These calculated values have been blurred a little, so none is exact

aluminum nitride (P6₃mc), ruthenium hopping between interstitial positions, wurtzite, charge state +1, unpaired electrons: 1 by approximate HSE (remark: r2SCAN's barrier changed by +0.38 eV from the smaller supercell to the larger, so it may not be converged in the cell's size; The lowest form's or the saddle's largest moves, in the smaller cell and then in HSE06, add up to over 0.8 Å, so HSE06's value is less sure) -> migration barrier (within the (0 0 1) plane) 1.08 eV
ZnSe (F-43m), Mg migration by the vacancy mechanism, zinc-blende, on Zn's site, paired with a vacancy of Zn, charge -2 by approximate r²SCAN -> migration barrier (in all three dimensions) 1.18 eV